Within ML-PBEsol with spin–orbit coupling, Li6PbBi (space group P4/mmm) is found to have a bulk resistivity at room temperature of 23.1 μΩ-cm.